Estimated by a model fitted to DFT

Task: estimate the ML-HSE06 result for substitutional Mo on the Ga site adjacent to the Mg-on-Ga substitution in β-Ga2O3.
Answer: binding energy (positive if they attract) (Mg_Ga(-1) + Mo_Ga(+3) → Mg_Ga–Mo_Ga(+2)) 1.25 eV

Task: estimate the estimated HSE06 result for a complex of B on the Hf site and a Ti_Hf substitution in HfZrO4 (Pc) (an ordered alloy) (remark: shallow levels aren't counted).
Answer: transition level below conduction band (-3/-4) 0.1 eV

Task: estimate the surrogate HSE06 result for the Cu_In-Zn_Ga pair in CuAu-I ordered InGaAs2 (P-4m2) (an ordered alloy).
Answer: binding energy for Cu_In(0) + Zn_Ga(-1) + h⁺ → Cu_In–Zn_Ga(0) 0.14 eV

Task: estimate the ML-HSE06 result for the nearest-neighbour configuration of a single N interstitial and K on the Ga sublattice in wurtzite GaN (P63mc).
Answer: binding energy (attraction positive) for K_Ga(-1) + N_i(+1) → K_Ga–N_i(0) 2.03 eV

Task: estimate the ML-predicted HSE06 result for the V_In-C_i pair in zinc-blende InP (F-43m) (remark: shallow levels aren't counted).
Answer: E(+2/+1) − E_VBM 0.11 eV

Task: estimate the surrogate HSE06 result for the first-neighbour pair formed by substitutional Mg on the Si site and Be at a site normally held by C in 4H-SiC (P63mc) (remark: shallow levels aren't counted).
Answer: transition level above valence band (0/-1) 1.21 eV

Q: What does ML-predicted HSE06 give for C in place of one Hf atom next to a Cu atom at an interstitial site in monoclinic HfO2?
A: The binding energy (positive if they attract) (C_Hf(0) + Cu_i(+1) → C_Hf–Cu_i(+1)) is 1.63 eV.

Q: What does surrogate HSE06 give for the Mg_In-H_i pair in InGaZnO4 (P2/m) (an ordered alloy)?
A: The defect-pair binding energy for Mg_In(0) + H_i(+1) → Mg_In–H_i(+1) is 0.26 eV.

Task: estimate the ML-HSE06 result for the B_Ge substitutional defect directly beside interstitial Fe in diamond-cubic Ge.
Answer: binding energy when E_F lies at mid-gap 0.47 eV

Task: estimate the surrogate HSE result for a vanadium interstitial defect paired with an oxygen interstitial defect in elemental silicon-I (remark: shallow levels aren't counted).
Answer: (+/2+) level's depth below the conduction band minimum 0.92 eV

Task: estimate the ML-predicted HSE06 result for the Al_Zn substitutional defect next to Hf occupying one Zn site in wurtzite ZnO (P63mc).
Answer: energy gain upon Al_Zn(+1) + Hf_Zn(+2) → Al_Zn–Hf_Zn(+3) -0.87 eV

Q: What does estimated HSE06 give for a nearest-neighbor pair of a Te atom occupying an O site and substitutional Si on the O sublattice in bixbyite In2O3?
A: The binding energy for Si_O(+4) + Te_O(0) → Si_O–Te_O(+4) is 0.86 eV.

Task: estimate the ML-HSE06 result for O substituting for Si as a nearest neighbour of the Ga_Si substitutional defect in zinc-blende SiGe (an ordered alloy) (remark: shallow levels aren't counted).
Answer: energy of the 0/-1 transition below the conduction band bottom 0.45 eV

Task: estimate the estimated HSE06 result for mobile interstitial Pd carrying total charge +1 in BN (F-43m) (zinc-blende).
Answer: migration energy 1.33 eV

Task: estimate the ML-HSE06 result for the Nb_Zn-P_Te pair in ZnTe (F-43m) (remark: shallow levels aren't counted).
Answer: E_C − ε(-1/-2) 0.02 eV

Task: estimate the ML-predicted HSE06 result for a single Si atom replacing Ge with a single Ca atom replacing Ge as its nearest neighbour in rutile GeO2.
Answer: binding energy (Fermi level at the conduction band's bottom) 0.14 eV

Q: What does estimated HSE06 give for a complex of the Lu-on-Ga substitution and the F_As substitutional defect at nearest-neighbour separation in zinc-blende GaAs?
A: The charge-conserving binding energy for F_As(0) + Lu_Ga(0) → F_As–Lu_Ga(0) is 1.08 eV.

Task: estimate the estimated HSE06 result for a complex of a Cu_Sc substitution and tin at a scandium site in cubic Sc2O3 (remark: shallow levels aren't counted).
Answer: transition level for +2/+1 relative to the VBM 0.38 eV

Q: What does ML-estimated r2SCAN give for In_Zn with a neighbouring V_Zn [-1] in zinc-blende ZnSe?
A: The migration barrier is 1.53 eV.

Task: estimate the ML-predicted HSE06 result for Be on La's site next to interstitial K in rhombohedral LaAlO3 (R-3c).
Answer: neutral-state association energy 5.54 eV

Q: What does surrogate HSE06 give for the first-neighbour pair formed by Se substituting for O and a single Al vacancy in α-Al2O3 (R-3c) (remark: shallow levels aren't counted)?
A: The +2/+1 thermodynamic level (from VBM) is 1.89 eV.

Q: What does ML-predicted HSE06 give for an interstitial Cu atom and Ga at a site normally held by O side by side in α-quartz SiO2 (P3221)?
A: The neutral-state association energy is 4.54 eV.

Task: estimate the surrogate HSE06 result for substitutional Zr on the Y site adjacent to an extra Li atom between lattice sites in bixbyite Y2O3 (remark: shallow levels aren't counted).
Answer: 0/-1 level, VBM-referenced 5.62 eV

Q: What does ML-predicted HSE06 give for Zn on the Sn sublattice directly beside Ti on the Sn sublattice in cassiterite (SnO2)?
A: The binding energy evaluated at the valence band's top is 0.41 eV.